A fitted model's guesses (not first-principles results).

## Sc2GeO5 in Amm2
ML-r2SCAN results
bulk elastic modulus: 166 GPa

## Hf₃SnO₈ in P1̄, no. 2, (010) facet
ML-r2SCAN results
valence band maximum below the vacuum level: 7.2 eV

## Ca11CdSeS11 in P32
ML-r2SCAN results
optical dielectric constant calculated with r2SCAN: 4.8

## Al4AuBi in F-43m
ML-HSE06 results
predicted band-gap energy: 0.0 eV